## La2KCl7 in Amm2, #38
ML-r2SCAN+rVV10 results
remark: without LO-TO splitting
top zone-centre optical mode: 253 cm-1

## SnAlV4C2 in P-6m2, #187
ML-r2SCAN results
remark: without LO-TO splitting
top zone-centre optical mode: 650 cm-1

## TiAg8Se6 in Pmn2_1, #31
ML-r2SCAN results
remark: without LO-TO splitting
top zone-centre optical mode: 291 cm-1

## AgScS2O8 in C2/m, #12
ML-r2SCAN results
remark: without LO-TO splitting
top zone-centre optical mode: 1269 cm-1

## HfY2Na2S6 in C2/m, #12
ML-r2SCANh results
remark: without LO-TO splitting
top zone-centre optical mode: 311 cm-1

## Mg2BaSb2 in P-3m1, #164
ML-r2SCAN+rVV10 results
remark: without LO-TO splitting
top zone-centre optical mode: 240 cm-1

## CuNaTe2 in P2_1/c, #14
ML-r2SCAN+rVV10 results
remark: without LO-TO splitting
top zone-centre optical mode: 191 cm-1

## Sr4MgSi4 in R-3m
ML-r2SCAN results
remark: without LO-TO splitting
top zone-centre optical mode: 388 cm-1

## Re3HSe4 in C2/m, #12
ML-r2SCAN+rVV10 results
remark: without LO-TO splitting
top zone-centre optical mode: 1100 cm-1

## NbHf3O in Pm-3m, #221
ML-r2SCAN results
remark: without LO-TO splitting
top zone-centre optical mode: 390 cm-1

## CsBrOF2 in Pnma, #62
ML-r2SCAN results
remark: without LO-TO splitting
top zone-centre optical mode: 912 cm-1

## AgZn2AlS4 in Pmmn
ML-r2SCAN results
remark: without LO-TO splitting
top zone-centre optical mode: 464 cm-1

## TaScGdRbS8 in P2_1, #4
ML-r2SCAN+rVV10 results
remark: without LO-TO splitting
top zone-centre optical mode: 503 cm-1

## Li2Te in Pnma
ML-r2SCAN+rVV10 results
remark: without LO-TO splitting
top zone-centre optical mode: 361 cm-1

## NpON4 in I4/m, #87
ML-r2SCAN+rVV10 results
remark: without LO-TO splitting
top zone-centre optical mode: 1879 cm-1

## BaAgN in P63/mmc
ML-r2SCAN+rVV10 results
remark: without LO-TO splitting
top zone-centre optical mode: 449 cm-1